Surrogate-model predictions (not calculations)

With ML-HSE06 + spin-orbit coupling, we obtain for V/Si0.90625Ge0.09375 on Si(110) (remark: this method failed a lab check) a band offset VBM(V) − VBM(Si$_{0.90625}$Ge$_{0.09375}$) of -0.23 eV.

Calculations on GaSb/Hg0.5Zn0.25Cd0.25S0.1875Se0.8125 on InP(001) with ML-HSE06 + spin-orbit coupling (remark: this method failed a lab check) yield a band offset VBM(GaSb) − VBM(Hg$_{0.5}$Zn$_{0.25}$Cd$_{0.25}$S$_{0.1875}$Se$_{0.8125}$) of 1.23 eV.

Calculations on the interface of InAlAs (In fraction 0.6875) with Zn$_{0.3125}$Cd$_{0.1875}$Mg$_{0.5}$S$_{0.4375}$Se$_{0.5625}$, (001) orientation, at the in-plane lattice constant of InP with ML-HSE06 + spin-orbit coupling (remark: this method failed a lab check) yield a band offset VBM(In$_{0.6875}$Al$_{0.3125}$As) − VBM(Zn$_{0.3125}$Cd$_{0.1875}$Mg$_{0.5}$S$_{0.4375}$Se$_{0.5625}$) of 1.35 eV.

Calculations on the interface of InGaSb (In fraction 0.5) with AlSb, (110) orientation, at the in-plane lattice constant of InAs with ML-HSE06 + spin-orbit coupling (remark: this method failed a lab check) yield a band offset VBM(In$_{0.5}$Ga$_{0.5}$Sb) − VBM(AlSb) of 0.61 eV.

With ML-HSE06 + spin-orbit coupling, we obtain for the interface of InGaAs (In fraction 0.8125) with AlAsP (P fraction 0.125), (110) orientation, at the in-plane lattice constant of InP (remark: this method failed a lab check) a band offset VBM(In$_{0.8125}$Ga$_{0.1875}$As) − VBM(AlAs$_{0.875}$P$_{0.125}$) of 0.54 eV.

With ML-HSE06 + spin-orbit coupling, we obtain for the interface of GaAsP (P fraction 0.125) with AlGaAs (Al fraction 0.125), (110) orientation, at the in-plane lattice constant of GaAs (remark: this method failed a lab check) a band offset VBM(GaAs$_{0.875}$P$_{0.125}$) − VBM(Al$_{0.125}$Ga$_{0.875}$As) of 0.03 eV.

Calculations on the interface of In$_{0.1875}$Al$_{0.8125}$As$_{0.8125}$P$_{0.1875}$ with InGaP (In fraction 0.75), (001) orientation, at the in-plane lattice constant of In$_{0.625}$Ga$_{0.375}$P with ML-HSE06 + spin-orbit coupling (remark: this method failed a lab check) yield a band offset VBM(In$_{0.1875}$Al$_{0.8125}$As$_{0.8125}$P$_{0.1875}$) − VBM(In$_{0.75}$Ga$_{0.25}$P) of -0.05 eV.

With ML-HSE06 + spin-orbit coupling, we obtain for the interface of In$_{0.75}$Al$_{0.25}$P$_{0.9375}$Sb$_{0.0625}$ with GeSn (Sn fraction 0.09375), (001) orientation, at the in-plane lattice constant of Si$_{0.59}$Ge$_{0.41}$ (remark: this method failed a lab check) a band offset VBM(In$_{0.75}$Al$_{0.25}$P$_{0.9375}$Sb$_{0.0625}$) − VBM(Ge$_{0.90625}$Sn$_{0.09375}$) of -0.99 eV.

With ML-HSE06 + spin-orbit coupling, we obtain for the interface of ZnCdSe (Zn fraction 0.4375) with GaAsSb (Sb fraction 0.4375), (001) orientation, at the in-plane lattice constant of InP (remark: this method failed a lab check) a band offset VBM(Zn$_{0.4375}$Cd$_{0.5625}$Se) − VBM(GaAs$_{0.5625}$Sb$_{0.4375}$) of -1.21 eV.

With ML-HSE06 + spin-orbit coupling, we obtain for the interface of GaAsSb (Sb fraction 0.125) with InAs, (001) orientation, at the in-plane lattice constant of GaAs (remark: this method failed a lab check) a band offset VBM(GaAs$_{0.875}$Sb$_{0.125}$) − VBM(InAs) of -0.14 eV.

With ML-HSE06 + spin-orbit coupling, we obtain for In0.625Al0.375As0.6875Sb0.3125/In0.375Ga0.625As on GaSb(110) (remark: this method failed a lab check) a band offset VBM(In$_{0.625}$Al$_{0.375}$As$_{0.6875}$Sb$_{0.3125}$) − VBM(In$_{0.375}$Ga$_{0.625}$As) of -0.06 eV.

Calculations on the interface of MgSe with AlAsP (P fraction 0.9375), (001) orientation, at the in-plane lattice constant of InP with ML-HSE06 + spin-orbit coupling (remark: this method failed a lab check) yield a band offset VBM(MgSe) − VBM(AlAs$_{0.0625}$P$_{0.9375}$) of -1.26 eV.

Calculations on the interface of In$_{0.3125}$Ga$_{0.6875}$As$_{0.75}$P$_{0.25}$ with GaP, (001) orientation, at the in-plane lattice constant of GaAs with ML-HSE06 + spin-orbit coupling (remark: this method failed a lab check) yield a band offset VBM(In$_{0.3125}$Ga$_{0.6875}$As$_{0.75}$P$_{0.25}$) − VBM(GaP) of 0.28 eV.

Calculations on the interface of Ge with SiGe (Ge fraction 0.84375), (110) orientation, at the in-plane lattice constant of Ge$_{0.875}$Sn$_{0.125}$ with ML-HSE06 + spin-orbit coupling (remark: this method failed a lab check) yield a band offset VBM(Ge) − VBM(Si$_{0.15625}$Ge$_{0.84375}$) of 0.08 eV.

With ML-HSE06 + spin-orbit coupling, we obtain for GaAs0.375Sb0.625/InAs0.3125P0.6875 on GaP0.9375Sb0.0625(001) (remark: this method failed a lab check) a band offset VBM(GaAs$_{0.375}$Sb$_{0.625}$) − VBM(InAs$_{0.3125}$P$_{0.6875}$) of 0.87 eV.

With ML-HSE06 + spin-orbit coupling, we obtain for the interface of ZnO with Mg$_{0.125}$Cd$_{0.0625}$Zn$_{0.8125}$O, (10−10) orientation, at the in-plane lattice constant of MgSe (remark: this method failed a lab check) a band offset VBM(ZnO) − VBM(Mg$_{0.125}$Cd$_{0.0625}$Zn$_{0.8125}$O) of 0.11 eV.

With ML-HSE06 + spin-orbit coupling, we obtain for the interface of Hg$_{0.3125}$Cd$_{0.6875}$S$_{0.125}$Te$_{0.875}$ with InAlSb (In fraction 0.875), (110) orientation, at the in-plane lattice constant of GaSb (remark: this method failed a lab check) a band offset VBM(Hg$_{0.3125}$Cd$_{0.6875}$S$_{0.125}$Te$_{0.875}$) − VBM(In$_{0.875}$Al$_{0.125}$Sb) of -0.63 eV.

Calculations on InAs/In0.375Al0.625As on InP(001) with ML-HSE06 + spin-orbit coupling (remark: this method failed a lab check) yield a band offset VBM(InAs) − VBM(In$_{0.375}$Al$_{0.625}$As) of 0.42 eV.

With ML-HSE06 + spin-orbit coupling, we obtain for the interface of GaSb with InGaP (In fraction 0.875), (110) orientation, at the in-plane lattice constant of Ge (remark: this method failed a lab check) a band offset VBM(GaSb) − VBM(In$_{0.875}$Ga$_{0.125}$P) of 1.41 eV.

Calculations on the interface of InGaSb (In fraction 0.25) with HgCdSe (Hg fraction 0.1875), (001) orientation, at the in-plane lattice constant of InAs with ML-HSE06 + spin-orbit coupling (remark: this method failed a lab check) yield a band offset VBM(In$_{0.25}$Ga$_{0.75}$Sb) − VBM(Hg$_{0.1875}$Cd$_{0.8125}$Se) of 1.33 eV.

Calculations on the interface of HgO with In$_{0.125}$Al$_{0.5}$Ga$_{0.375}$N, (10−10) orientation, at the in-plane lattice constant of GaN with ML-HSE06 + spin-orbit coupling (remark: this method failed a lab check) yield a band offset VBM(HgO) − VBM(In$_{0.125}$Al$_{0.5}$Ga$_{0.375}$N) of 0.60 eV.

Calculations on the interface of InGaSb (In fraction 0.5) with Al$_{0.5}$Ga$_{0.5}$As$_{0.5}$P$_{0.5}$, (001) orientation, at the in-plane lattice constant of GaAs with ML-HSE06 + spin-orbit coupling (remark: this method failed a lab check) yield a band offset VBM(In$_{0.5}$Ga$_{0.5}$Sb) − VBM(Al$_{0.5}$Ga$_{0.5}$As$_{0.5}$P$_{0.5}$) of 1.73 eV.

With ML-HSE06 + spin-orbit coupling, we obtain for Hg0.25Mg0.75Se/In0.875Al0.125As0.375Sb0.625 on MgSe0.1875Te0.8125(110) (remark: this method failed a lab check) a band offset VBM(Hg$_{0.25}$Mg$_{0.75}$Se) − VBM(In$_{0.875}$Al$_{0.125}$As$_{0.375}$Sb$_{0.625}$) of -1.40 eV.

Calculations on the interface of AlAs$_{0.5}$P$_{0.3125}$Sb$_{0.1875}$ with AlGaAs (Al fraction 0.4375), (001) orientation, at the in-plane lattice constant of GaAs with ML-HSE06 + spin-orbit coupling (remark: this method failed a lab check) yield a band offset VBM(AlAs$_{0.5}$P$_{0.3125}$Sb$_{0.1875}$) − VBM(Al$_{0.4375}$Ga$_{0.5625}$As) of -0.05 eV.